Surrogate-model predictions

ScSb(100)/cubic GeTe(100) stack
functional: ML-estimated r2SCAN+rVV10
remark: this method failed a lab check: work of separation
work of separation: 1.16 J/m²

Ti3InN(100)/Ti8C5(01-12) stack
functional: ML-estimated r2SCAN+rVV10
work of separation: 4.74 J/m²

CoAl(110)/V5Si3(110) stack
functional: ML-estimated r2SCAN+rVV10
work of separation: 4.4 J/m²

Fm-3m Pb(111) on Pbcn W2C(101)
functional: ML-estimated r2SCAN+rVV10
work of separation: 2.62 J/m²

HfIr3(100)/InGaN2(010) [wurtzite (10-10)] stack
functional: ML-estimated r2SCAN+rVV10
remark: this method failed a lab check: work of separation
work of separation: 3.11 J/m²

RbPrSe2(0001)/AlTaO4(001) stack
functional: ML-estimated r2SCAN+rVV10
work of separation: 0.39 J/m²

PrScO3(001)/InGaP2(112) [zincblende (110)] stack
functional: ML-estimated r2SCAN+rVV10
work of separation: 1.36 J/m²

PdHg(111)/Cr5B3(001) stack
functional: ML-estimated r2SCAN+rVV10
work of separation: 3.51 J/m²

TaSb2(001)/Ba3SiO5(110) stack
functional: ML-estimated r2SCAN+rVV10
remark: this method failed a lab check: work of separation
work of separation: 1.89 J/m²

Ta(110)/SnS2(0001) stack
functional: ML-estimated r2SCAN+rVV10
remark: this method failed a lab check: work of separation
work of separation: 3.69 J/m²

Ni3C(10-14)/NdTe(100) stack
functional: ML-estimated r2SCAN+rVV10
work of separation: 2.52 J/m²

IrGe(001)/BaNiO3(10-10) stack
functional: ML-estimated r2SCAN+rVV10
remark: this method failed a lab check: work of separation
work of separation: 1.29 J/m²